ML-r2SCAN gives the (10-11) surface of Mg3Zn2 [R-3, no. 148] a surface formation energy of 0.79 J/m2.